formula  functional  remark  formation energy E_f [eV/atom]
glassy Ge–Se–S (36 at.% Ge, 26 at.% Se and 38 at.% S)  ML-r²SCAN+D3  a learned potential made the glass  -0.23
glassy Ga–As–Te–Se (10 at.% Ga, 52 at.% As, 9 at.% Te and 29 at.% Se)  ML-r²SCAN+D3  a learned potential made the glass  -0.06